Rough figures, taken from calculations and perturbed at random

| formula | symmetry | case | method | remark | result |
|---|---|---|---|---|---|
| 4H-CSi | P6₃mc | boron-carbon pair (B_Si–Cᵢ) | approximate hybrid DFT (HSE06) | - | acceptor ionization energy (-/0) 2.8 eV |
| zinc blende GaP | - | vacancy-vacancy pair (Va_Ga–Va_P) | approximate hybrid DFT (HSE06) | the host may rearrange around v_Ga–v_P(-4) | E(4-/3-) - E_VBM 2.13 eV |
| monoclinic HfZrO₄ (hafnium zirconium oxide) | Pc | nitrogen-tantalum pair (N_O–Ta_Hf), ordered alloy structure | approximate hybrid DFT (HSE06) | - | E(2+/3+) - E_VBM 1.76 eV |
| wurtzite AlN | P6₃mc | zinc-zinc pair (Zn_Al–Zn_Al) | approximate hybrid DFT (HSE06) | - | E(2-/-) - E_VBM 1.87 eV |
| monoclinic Ga₂O₃ | - | lithium-silicon pair (Li_Ga–Si_Ga) | approximate hybrid DFT (HSE06) | - | E(0/+) - E_VBM 0.37 eV |
| zircon-type HfO₄Si | - | substitutional lanthanum on the hafnium site (La_Hf) | approximate hybrid DFT (HSE06) | - | E(0/+) - E_VBM 0.33 eV |
| diamond cubic Si | Fd-3m | In on Si's site next to interstitial Cu | approximate hybrid DFT (HSE06) | at or just beyond a band edge in HSE06 | E(0/+) - E_VBM -0.58 eV |
| zinc-blende GaAs | F-43m | N on As's site next to a vacancy of Ga | approximate hybrid DFT (HSE06) | - | E(3-/2-) - E_VBM 0.11 eV |
| tetragonal O₄SiZr | I4₁/amd | vacancy-vacancy pair (Va_O–Va_Zr) | approximate hybrid DFT (HSE06) | the host may rearrange around v_O–v_Zr(+2); v_O–v_Zr(+2) may not be converged | E(0/2+) - E_VBM 1.05 eV |
| monoclinic HfO₂ | P2₁/c | silicon-strontium pair (Si_Hf–Sr_Hf) | approximate hybrid DFT (HSE06) | the host may rearrange around Si_Hf–Sr_Hf(+1); a lower state of Si_Hf–Sr_Hf(+1) may be missing; the host may rearrange around Si_Hf–Sr_Hf(0) | E(0/+) - E_VBM 0.76 eV |
| sapphire (Al₂O₃) | - | calcium-titanium pair (Ca_Al–Ti_Al) | approximate hybrid DFT (HSE06) | - | E(+/2+) - E_VBM 0.37 eV |
| cubic BN | F4̄3m | silicon-vacancy pair (Si_B–Va_B) | approximate hybrid DFT (HSE06) | - | E(2-/-) - E_VBM 3.46 eV |
| rhombohedral LaAlO3 | R-3c | F on O's site next to a vacancy of La | approximate hybrid DFT (HSE06) | - | E(+/2+) - E_VBM -0.32 eV |
| zinc blende SeZn | - | vacancy-hydrogen pair (Va_Se–Hᵢ) | approximate hybrid DFT (HSE06) | at or just beyond a band edge in HSE06 | E(+/3+) - E_VBM -0.18 eV |
| tetragonal O₃SrTi | - | vacancy-vacancy pair (Va_Sr–Va_Sr) | approximate hybrid DFT (HSE06) | sensitive to the host's soft mode; the perfect host can distort, which the reference lacks; the host may rearrange around v_Sr–v_Sr(-1); v_Sr–v_Sr(-4) may not be converged | E(4-/-) - E_VBM -0.07 eV |
| wurtzite OZn | P6₃mc | fluorine-tin pair (F_O–Sn_Zn) | approximate hybrid DFT (HSE06) | - | E(+/3+) - E_VBM 1.08 eV |
| cubic O₃Y₂ | Ia3̄ | nitrogen-hydrogen pair (N_O–Hᵢ) | approximate hybrid DFT (HSE06) | - | E(0/3+) - E_VBM 1.28 eV |
| monoclinic O₂Zr | - | carbon-carbon pair (C_O–C_O) | approximate hybrid DFT (HSE06) | C_O–C_O(+6) may not be converged; a level of C_O–C_O may be missing | E(4+/6+) - E_VBM 1.37 eV |
| diamond-cubic Ge | - | fluorine at an interstitial site (Fᵢ) | approximate hybrid DFT (HSE06) | - | E(-/+) - E_VBM 0.31 eV |
| cuprite (Cu₂O) | - | zinc-vacancy pair (Zn_Cu–Va_O) | approximate hybrid DFT (HSE06) | - | acceptor ionization energy (-/0) 2.02 eV |
| bixbyite In2O3 | Ia-3 | C on O's site next to interstitial H | approximate hybrid DFT (HSE06) | the host may rearrange around C_O–H_i(+3) | E(+/3+) - E_VBM 1.9 eV |
| fluorite CaF₂ | - | oxygen-fluorine pair (O_F–Fᵢ) | approximate hybrid DFT (HSE06) | O_F–F_i(-2) is lower with its parts further apart | E(2-/-) - E_VBM 4.65 eV |
| monoclinic InGaZnO₄ (indium gallium zinc oxide) | P2/m | nitrogen-tin pair (N_O–Sn_In), ordered alloy structure | approximate hybrid DFT (HSE06) | - | E(0/+) - E_VBM 1.21 eV |
| 2H-WSe2 | P63/mmc | O on Se's site next to Ta on W's site | approximate hybrid DFT (HSE06) | - | acceptor ionization energy (-/0) 0.27 eV |
| β-Si3N4 | P63/m | Ge on Si's site next to interstitial H | approximate hybrid DFT (HSE06) | - | E(-/+) - E_VBM 2.64 eV |
| quartz (O₂Si) | P3₂21 | arsenic-vacancy pair (As_Si–Va_O) | approximate hybrid DFT (HSE06) | the host may rearrange around As_Si–v_O(+2); As_Si–v_O(+2) may not be converged; the host may rearrange around As_Si–v_O(+1) | E(+/2+) - E_VBM 0.27 eV |
| sphalerite-type CdTe | - | vacancy-vacancy pair (Va_Te–Va_Te) | approximate hybrid DFT (HSE06) | - | E(0/2+) - E_VBM 1.5 eV |
| cubic BAs | F-43m | Be on B's site next to a vacancy of B | approximate hybrid DFT (HSE06) | at or just beyond a band edge in HSE06 | E(0/+) - E_VBM 0.03 eV |
| anatase TiO2 | I41/amd | N on O's site next to Y on Ti's site | approximate hybrid DFT (HSE06) | N_O–Y_Ti(+4) has rearranged away from the named sites; N_O–Y_Ti(+4) may not be converged; the host may rearrange around N_O–Y_Ti(+4) | E(+/4+) - E_VBM 2.42 eV |
| orthorhombic N₂OSi₂ | Cmc2₁ | substitutional fluorine on the oxygen site (F_O) | approximate hybrid DFT (HSE06) | - | E(-/+) - E_VBM 4.05 eV |
| CuAu-type As₂GaIn | - | tin-vacancy pair (Sn_In–Va_Ga), ordered alloy structure | approximate hybrid DFT (HSE06) | Sn_In–v_Ga can rearrange into a lower defect | E(2-/-) - E_VBM 1.25 eV |